Surrogate-model predictions

compound & symmetry & case & method & result \\
\hline
HfZrO4 & Pc, #7 & oxygen–strontium defect pair (O_i–Sr_Hf), an ordered alloy & surrogate DFT-HSE06 & pairing energy (positive = bound) for Sr_Hf^{2-} + O_i^{2-} → (Sr_Hf-O_i)^{4-} 0.18 eV \\
2H-MoS2 & P63/mmc, #194 & lithium–chlorine defect pair (Li_i–Cl_S) & surrogate DFT-HSE06 & pairing energy (positive = bound) for neutral pair from neutral constituents 0.09 eV \\
α-quartz SiO2 & - & calcium–beryllium defect pair (Ca_Si–Be_Si) & ML-predicted DFT-HSE06 & pairing energy (positive = bound) for Be_Si^{2-} + Ca_Si^{2-} → (Be_Si-Ca_Si)^{4-} -2.41 eV \\
Si2N2O & Cmc21, #36 & titanium–chlorine defect pair (Ti_Si–Cl_O) & ML-DFT-HSE06 & pairing energy (positive = bound) for neutral pair from neutral constituents 2.29 eV \\
zircon-type HfSiO4 & - & potassium–barium defect pair (K_i–Ba_Si) & ML-estimated DFT-HSE06 & pairing energy (positive = bound) for neutral pair from neutral constituents 5.8 eV \\
4H-SiC & - & defect pair of vanadium incorporated on the silicon sublattice and hafnium incorporated on the carbon sublattice & ML-predicted DFT-HSE06 & pairing energy (positive = bound) for Hf_C^{2+} + vanadium_Si^{+} → (Hf_C-vanadium_Si)^{3+} 0.7 eV \\
β-Ga2O3 & C2/m & Mg on Ga's site next to interstitial Ni & surrogate DFT-HSE06 & pairing energy (positive = bound) for neutral pair from neutral constituents 3.2 eV \\
zincite (ZnO) & - & niobium–bromine defect pair (Nb_Zn–Br_O) & ML-estimated DFT-HSE06 & pairing energy (positive = bound) for Br_O^{+} + Nb_Zn^{2+} → (Br_O-Nb_Zn)^{3+} -1.07 eV \\
MgO & Fm-3m, #225 & chlorine–boron defect pair (Cl_O–B_Mg) & estimated DFT-HSE06 & pairing energy (positive = bound) for EF = Ev + Eg/2 0.65 eV \\
Cu2O & Pn-3m, #224 & nitrogen–titanium defect pair (N_i–Ti_Cu) & ML-estimated DFT-HSE06 & pairing energy (positive = bound) for Ti_Cu^{+} + N_i^{-} → (Ti_Cu-N_i)^{0} 1.47 eV \\
rhombohedral LaAlO3 & R-3c, #167 & phosphorus–iron defect pair (P_La–Fe_La) & estimated DFT-HSE06 & pairing energy (positive = bound) for neutral pair from neutral constituents 0.98 eV \\
bixbyite Sc2O3 & - & vacancy–strontium defect pair (V_Sc–Sr_Sc) & ML-estimated DFT-HSE06 & pairing energy (positive = bound) for neutral pair from neutral constituents 1.49 eV \\
ceria (CeO2) & Fm-3m, #225 & potassium–gallium defect pair (K_i–Ga_O) & ML-estimated DFT-HSE06 & pairing energy (positive = bound) for Ga_O^{0} + K_i^{+} → (Ga_O-K_i)^{+} 0.28 eV \\
zinc-blende InP & F-43m & Mn on In's site next to Zn on In's site & ML-DFT-HSE06 & pairing energy (positive = bound) for neutral pair from neutral constituents 0.55 eV \\
diamond cubic Si & Fd-3m, #227 & nitrogen–beryllium defect pair (N_Si–Be_Si) & estimated DFT-HSE06 & pairing energy (positive = bound) for EF = Ev + Eg/2 1.6 eV \\
C & Fd-3m & Si on C's site next to interstitial Mn & ML-predicted DFT-HSE06 & pairing energy (positive = bound) for neutral pair from neutral constituents 0.61 eV \\
o-HfO2 & Pca21, #29 & oxygen–vacancy defect pair (O_i–V_Hf) & ML-DFT-HSE06 & pairing energy (positive = bound) for V_Hf^{4-} + O_i^{2-} → (V_Hf-O_i)^{6-} -0.18 eV \\
InGaZnO4 & P2/m, #10 & sodium–germanium defect pair (Na_In–Ge_In), an ordered alloy & estimated DFT-HSE06 & pairing energy (positive = bound) for p-type limit, EF = Ev 0.26 eV \\
BN & F-43m, #216 & potassium–sulfur defect pair (K_i–S_N) & ML-estimated DFT-HSE06 & pairing energy (positive = bound) for p-type limit, EF = Ev -0.99 eV \\
zinc-blende ZnS & - & nitrogen–barium defect pair (N_S–Ba_Zn) & ML-DFT-HSE06 & pairing energy (positive = bound) for n-type limit, EF = Ec 0.45 eV \\
bixbyite In2O3 & Ia-3, #206 & copper–scandium defect pair (Cu_i–Sc_In) & ML-estimated DFT-HSE06 & pairing energy (positive = bound) for Sc_In^{+} + Cu_i^{2+} → (Sc_In-Cu_i)^{3+} 0.21 eV \\
monoclinic ZrO2 & - & silicon–oxygen defect pair (Si_Zr–O_Zr) & surrogate DFT-HSE06 & pairing energy (positive = bound) for O_Zr^{+} + Si_Zr^{0} → (O_Zr-Si_Zr)^{+} 1.01 eV \\
alpha-Al2O3 & - & magnesium–cadmium defect pair (Mg_Al–Cd_Al) & ML-DFT-HSE06 & pairing energy (positive = bound) for Cd_Al^{+} + Mg_Al^{+} → (Cd_Al-Mg_Al)^{2+} 0.06 eV \\
w-AlN & - & tin–iron defect pair (Sn_Al–Fe_Al) & surrogate DFT-HSE06 & pairing energy (positive = bound) for Fe_Al^{0} + Sn_Al^{+} → (Fe_Al-Sn_Al)^{+} 0.01 eV \\
zinc-blende GaSb & F-43m, #216 & phosphorus–fluorine defect pair (P_Sb–F_Sb) & ML-DFT-HSE06 & pairing energy (positive = bound) for F_Sb^{2+} + P_Sb^{0} → (F_Sb-P_Sb)^{2+} 0.15 eV \\
α-GaN & - & fluorine–sodium defect pair (F_i–Na_Ga) & ML-estimated DFT-HSE06 & pairing energy (positive = bound) for neutral pair from neutral constituents 1.98 eV \\
hexagonal La2O3 & - & hydrogen–cobalt defect pair (H_i–Co_i) & ML-predicted DFT-HSE06 & pairing energy (positive = bound) for neutral pair from neutral constituents 2.81 eV \\
rutile SnO2 & P42/mnm & Li on Sn's site next to Sb on Sn's site & surrogate DFT-HSE06 & pairing energy (positive = bound) for neutral pair from neutral constituents 2.71 eV \\
2H-WS2 & P63/mmc & Cd on W's site next to Mo on W's site & estimated DFT-HSE06 & pairing energy (positive = bound) for Cd_W^{-} + Mo_W^{0} → (Cd_W-Mo_W)^{-} 0.01 eV \\
zinc-blende GaP & F-43m, #216 & phosphorus–indium defect pair (P_Ga–In_Ga) & estimated DFT-HSE06 & pairing energy (positive = bound) for In_Ga^{0} + P_Ga^{2+} → (In_Ga-P_Ga)^{2+} 0.03 eV \\